Surrogate-model predictions

estimated r²SCAN+rVV10 run on cubic BP(100) with a B1 NdTe(100) overlayer (remark: this method failed a lab check: work of separation) finished: separation work = 2.1 J/m2